Surrogate-model predictions

{"formula": "Y(0001)/B-terminated ScB2(11−21)", "xc": "estimated r2SCAN+rVV10", "remark": "this method has passed no lab check, and failed one on pairs that react", "work of separation [J/m²]": 3.85}
{"formula": "rhombohedral Sb(0001)/cubic MgS(100)", "xc": "estimated r2SCAN+rVV10", "remark": "this method failed a lab check: work of separation", "work of separation [J/m²]": 0.33}
{"formula": "Heusler Co2FeSi(110)/tetragonal NbPd3(112)", "xc": "estimated r2SCAN+rVV10", "work of separation [J/m²]": 3.97}
{"formula": "hexagonal Mg(10-10)/cubic Ir(111)", "xc": "estimated r2SCAN+rVV10", "work of separation [J/m²]": 3.49}
{"formula": "AuCu3-type TmIn3(110)/hexagonal Nd(0001)", "xc": "estimated r2SCAN+rVV10", "work of separation [J/m²]": 2.04}
{"formula": "hexagonal InN(0001)B/cubic HfO2(111)", "xc": "estimated r2SCAN+rVV10", "work of separation [J/m²]": 2.5}
{"formula": "Pnnm FeSe2(001) on Fm-3m K2SiF6(111)", "xc": "estimated r2SCAN+rVV10", "work of separation [J/m²]": 0.28}
{"formula": "pyrite-type PdAs2(110)/tetragonal CrO2(110)", "xc": "estimated r2SCAN+rVV10", "work of separation [J/m²]": 1.21}
{"formula": "cubic AuZn(111)/β-WP2(111)", "xc": "estimated r2SCAN+rVV10", "work of separation [J/m²]": 2.05}
{"formula": "orthorhombic ZrPtGe(100)/L12 Ni3Si(100)", "xc": "estimated r2SCAN+rVV10", "work of separation [J/m²]": 4.41}
{"formula": "β-Ta2N(11-2-1)/antiperovskite Ti3InN(110)", "xc": "estimated r2SCAN+rVV10", "work of separation [J/m²]": 4.28}
{"formula": "P6/mmm SrPd5(10-10) on P-3m1 TiTe2(0001)", "xc": "estimated r2SCAN+rVV10", "work of separation [J/m²]": 1.59}
{"formula": "cubic VH2(111)/antifluorite Na2O(110)", "xc": "estimated r2SCAN+rVV10", "remark": "this method failed a lab check: work of separation", "work of separation [J/m²]": 0.99}
{"formula": "tetragonal SrNb4O6(001)/cubic ScF3(100)", "xc": "estimated r2SCAN+rVV10", "remark": "this method failed a lab check: work of separation", "work of separation [J/m²]": 1.59}
{"formula": "rhombohedral Ni3S2(10-11)/rhombohedral CsGeI3(11-20)", "xc": "estimated r2SCAN+rVV10", "remark": "this method failed a lab check: work of separation", "work of separation [J/m²]": 0.41}
{"formula": "B2 TiRe(100)/orthorhombic Ca2SnO4(010)", "xc": "estimated r2SCAN+rVV10", "remark": "this method failed a lab check: work of separation", "work of separation [J/m²]": 3.35}
{"formula": "TaN(10-10) [P-62m]/Ruddlesden-Popper Ca3Ti2O7(110)", "xc": "estimated r2SCAN+rVV10", "remark": "this method failed a lab check: work of separation", "work of separation [J/m²]": 2.36}
{"formula": "Pm-3m KMgF3(100) on I4/mcm Ba3TiS5(001)", "xc": "estimated r2SCAN+rVV10", "work of separation [J/m²]": 0.61}
{"formula": "P-3m1 Ni2In3(01-11) on P63/mmc Sr(10-10)", "xc": "estimated r2SCAN+rVV10", "work of separation [J/m²]": 1.67}
{"formula": "R-3 Mo3Te4(11-20) on I4/mmm In(001)", "xc": "estimated r2SCAN+rVV10", "work of separation [J/m²]": 0.99}
{"formula": "P6/mmm LaGa2(0001) on Fm-3m SrS(100)", "xc": "estimated r2SCAN+rVV10", "remark": "this method failed a lab check: work of separation", "work of separation [J/m²]": 0.73}
{"formula": "orthorhombic Sc2Se3(001)/cubic SnTe(110)", "xc": "estimated r2SCAN+rVV10", "work of separation [J/m²]": 0.49}
{"formula": "cubic TiRu(110)/bcc Mo(110)", "xc": "estimated r2SCAN+rVV10", "work of separation [J/m²]": 6.05}
{"formula": "L12 VRh3(110)/rhombohedral Y6WO12(10-11)", "xc": "estimated r2SCAN+rVV10", "remark": "this method failed a lab check: work of separation", "work of separation [J/m²]": 2.26}
{"formula": "chalcopyrite AgGaTe2(101)/cubic AlP(110)", "xc": "estimated r2SCAN+rVV10", "work of separation [J/m²]": 0.59}
{"formula": "tetragonal TaO2(101)/α-BiNbO4(100)", "xc": "estimated r2SCAN+rVV10", "remark": "this method failed a lab check: work of separation", "work of separation [J/m²]": 2.11}
{"formula": "hexagonal WN(10-10)/rhombohedral RbLaS2(0001)", "xc": "estimated r2SCAN+rVV10", "remark": "this method failed a lab check: work of separation", "work of separation [J/m²]": 0.28}
{"formula": "fcc Pt(111)/tetragonal Hf3Ge2(110)", "xc": "estimated r2SCAN+rVV10", "work of separation [J/m²]": 5.25}
{"formula": "Fd-3m Ca2Ta2O7(100) on P-421m AgYTe2(001)", "xc": "estimated r2SCAN+rVV10", "work of separation [J/m²]": 1.63}
{"formula": "cubic ZrOS(110)/spinel ZnCr2O4(110)", "xc": "estimated r2SCAN+rVV10", "work of separation [J/m²]": 2}
{"formula": "C15 YPt2(100)/TaN(10-11) [P-6m2]", "xc": "estimated r2SCAN+rVV10", "work of separation [J/m²]": 3.57}
{"formula": "cubic ScAs(100)/cubic LaMg(100)", "xc": "estimated r2SCAN+rVV10", "work of separation [J/m²]": 1.63}